Machine-learning estimates, not calculations

crystal  space group  system  method  result
β-Ga2O3  C2/m  Cu on Ga's site next to Mo on Ga's site  surrogate HSE06 hybrid DFT  binding energy E_b (Cu_Ga[0] + Mo_Ga[+3] -> (Cu_Ga–Mo_Ga)[+3], energy cost of separating the pair) 0.31 eV
α-quartz silica  -  defect pair of zirconium substituting for silicon and the beryllium interstitial  ML-estimated HSE06 hybrid DFT  binding energy E_b (Zr_Si[0] + Be_i[+1] -> (Zr_Si–Be_i)[+1], energy cost of separating the pair) 1.15 eV
cubic cadmium telluride  -  defect pair of indium substituting for cadmium and the nitrogen interstitial  estimated HSE06 hybrid DFT  binding energy E_b (Fermi energy at the conduction band edge, energy cost of separating the pair) 0.63 eV
wurtzite gallium nitride  No. 186  defect pair of fluorine substituting for nitrogen and the lithium interstitial  estimated HSE06 hybrid DFT  binding energy E_b (F_N[+2] + Li_i[+1] -> (F_N–Li_i)[+3], energy cost of separating the pair) -1.01 eV
monoclinic hafnia  -  defect pair of molybdenum substituting for hafnium and yttrium substituting for hafnium  ML-HSE06 hybrid DFT  binding energy E_b (Mo_Hf[0] + Y_Hf[−1] -> (Mo_Hf–Y_Hf)[−1], energy cost of separating the pair) 0.06 eV
HZO (HfZrO4)  No. 7  defect pair of indium substituting for zirconium and a vacant oxygen site, ordered alloy  estimated HSE06 hybrid DFT  binding energy E_b (In_Zr[−1] + Va_O[0] -> (In_Zr–Va_O)[−1], energy cost of separating the pair) 0.98 eV
alpha-quartz germania  -  defect pair of silicon substituting for germanium and tin substituting for germanium  surrogate HSE06 hybrid DFT  binding energy E_b (Si_Ge[0] + Sn_Ge[0] -> (Si_Ge–Sn_Ge)[0], energy cost of separating the pair) 0.05 eV
diamond cubic Si  Fd-3m  S on Si's site next to interstitial vanadium (V, which isn't a vacancy)  estimated HSE06 hybrid DFT  binding energy E_b (S_Si[0] + vanadium_i[+1] -> (S_Si–vanadium_i)[+1], energy cost of separating the pair) 1.6 eV
zircon-type hafnium silicate  -  defect pair of iodine substituting for oxygen and zinc substituting for hafnium  surrogate HSE06 hybrid DFT  binding energy E_b (I_O[+1] + Zn_Hf[−2] -> (I_O–Zn_Hf)[−1], energy cost of separating the pair) 2.02 eV
C-type scandia  -  defect pair of hafnium substituting for scandium and zinc substituting for scandium  surrogate HSE06 hybrid DFT  binding energy E_b (Hf_Sc[+1] + Zn_Sc[+1] -> (Hf_Sc–Zn_Sc)[+2], energy cost of separating the pair) -0.07 eV
theta-Al2O3  C2/m  As on O's site next to S on O's site  ML-estimated HSE06 hybrid DFT  binding energy E_b (As_O[+1] + S_O[+2] -> (As_O–S_O)[+3], energy cost of separating the pair) 1.4 eV
beta-silicon nitride  No. 176  defect pair of yttrium substituting for silicon and the sodium interstitial  ML-estimated HSE06 hybrid DFT  binding energy E_b (Y_Si[0] + Na_i[+1] -> (Y_Si–Na_i)[+1], energy cost of separating the pair) 0.5 eV
wurtzite zinc oxide  -  defect pair of copper substituting for zinc and tantalum substituting for zinc  surrogate HSE06 hybrid DFT  binding energy E_b (neutral defects, energy cost of separating the pair) 0.63 eV
4H-SiC  P63mc  vacancy of Si next to interstitial Na  surrogate HSE06 hybrid DFT  binding energy E_b (Va_Si[−3] + Na_i[+1] -> (Va_Si–Na_i)[−2], energy cost of separating the pair) 3.33 eV
zinc-blende SiGe  No. 216  defect pair of selenium substituting for germanium and a vacant silicon site, ordered alloy  ML-HSE06 hybrid DFT  binding energy E_b (neutral defects, energy cost of separating the pair) 2.97 eV
tetragonal STO  No. 140  defect pair of zirconium substituting for titanium and the iron interstitial  estimated HSE06 hybrid DFT  binding energy E_b (Fermi level at the host's own trapped hole's level, energy cost of separating the pair) -0.05 eV